Compound	Space group	System	Theory	E_ads of OH (RPBE) [eV]
BeMg2Ge3As6	Fdd2	(010) surface	ML-RPBE	-0.48